Formula, Theory, Remark, Electron barrier [eV]
1L SnSe2 contacted by CoSi2(111), ML-r2SCAN+rVV10 with HSE06 band edges, this method failed a lab check, -0.02
1L WSe2 contacted by ZrSiS, ML-r2SCAN+rVV10 with HSE06 band edges, this method failed a lab check, 1.35
1L WS2 contacted by NbC(100), ML-r2SCAN+rVV10 with HSE06 band edges, this method failed a lab check, 0.23
1L SnSe contacted by Cu(100), ML-r2SCAN+rVV10 with HSE06 band edges, this method failed a lab check, 0.57
1L PbI2 contacted by ZrSiS, ML-r2SCAN+rVV10 with HSE06 band edges, this method failed a lab check, 0.59
monolayer GaSe on TiSe2, ML-r2SCAN+rVV10 with HSE06 band edges, this method failed a lab check, 2.05
monolayer PbI2 on Ir(110), ML-r2SCAN+rVV10 with HSE06 band edges, this method failed a lab check, 0.57
1L BiOBr contacted by Sn(100), ML-r2SCAN+rVV10 with HSE06 band edges, this method failed a lab check, -0.33
monolayer SnO on Y(0001), ML-r2SCAN+rVV10 with HSE06 band edges, this method failed a lab check, 1.61
1L InSe contacted by ZrSiTe, ML-r2SCAN+rVV10 with HSE06 band edges, this method failed a lab check, 0.86
monolayer Bi2Te3 on Ta2Se, ML-r2SCAN+rVV10 with HSE06 band edges, this method failed a lab check, -0.73
1L Bi2Se3 contacted by Ti2CCl2, ML-r2SCAN+rVV10 with HSE06 band edges, this method failed a lab check, -0.57
1L GaS contacted by MoSi2(110), ML-r2SCAN+rVV10 with HSE06 band edges, this method failed a lab check, 0.54
1L InSe contacted by Zn(0001), ML-r2SCAN+rVV10 with HSE06 band edges, this method failed a lab check, 0.21
monolayer BiOI on WSi2(110), ML-r2SCAN+rVV10 with HSE06 band edges, this method failed a lab check, -0.58
monolayer PdSe2 on Fe(110), ML-r2SCAN+rVV10 with HSE06 band edges, this method failed a lab check, 1.09
1L ZrSe2 contacted by Zn(0001), ML-r2SCAN+rVV10 with HSE06 band edges, this method failed a lab check, 0.25
1L GaTe contacted by Zn(10-10), ML-r2SCAN+rVV10 with HSE06 band edges, this method failed a lab check, 0.70
1L phosphorene contacted by Sc(10-10), ML-r2SCAN+rVV10 with HSE06 band edges, this method failed a lab check, 1.03
1L α-In2Se3 (octahedral In down) contacted by Ag(110), ML-r2SCAN+rVV10 with HSE06 band edges, this method failed a lab check, -0.57
1L WSe2 contacted by Cu(110), ML-r2SCAN+rVV10 with HSE06 band edges, this method failed a lab check, 0.63
1L WSSe (Se side down) contacted by HfTe2, ML-r2SCAN+rVV10 with HSE06 band edges, this method failed a lab check, 1.53
1L Sb2Te3 contacted by IrO2(110), ML-r2SCAN+rVV10 with HSE06 band edges, this method failed a lab check, 0.07
1L PtTe2 contacted by PtTe, ML-r2SCAN+rVV10 with HSE06 band edges, this method failed a lab check, 0.79
monolayer ZrS2 on IrO2(110), ML-r2SCAN+rVV10 with HSE06 band edges, this method failed a lab check, 0.86
1L Bi2Te3 contacted by Ni(100), ML-r2SCAN+rVV10 with HSE06 band edges, this method failed a lab check, -0.61
1L ZrS3 contacted by PdBi2, ML-r2SCAN+rVV10 with HSE06 band edges, this method failed a lab check, 0.06
1L antimonene contacted by Sn(100), ML-r2SCAN+rVV10 with HSE06 band edges, this method failed a lab check, 0.74
1L WSi2N4 contacted by RuAl(110), ML-r2SCAN+rVV10 with HSE06 band edges, this method failed a lab check, 1.25
monolayer GaTe on Fe(110), ML-r2SCAN+rVV10 with HSE06 band edges, this method failed a lab check, 0.63
1L TiS3 contacted by WSi2(110), ML-r2SCAN+rVV10 with HSE06 band edges, this method failed a lab check, 0.14
1L Bi2Te3 contacted by VS2, ML-r2SCAN+rVV10 with HSE06 band edges, this method failed a lab check, 0.26